# ML estimates (not simulated directly)

ML-r²SCAN+rVV10 run on MnPS4 bilayer (remark: this method failed a lab check) finished: interfacial work of separation = 0.256 J/m^2
ML-HSE06+SOC run on AlSb/In0.1875Ga0.8125P0.125Sb0.875 heterojunction on In0.5Al0.5As(001) (remark: this method failed a lab check) finished: conduction band step from AlSb to In0.1875Ga0.8125P0.125Sb0.875 = -0.09 eV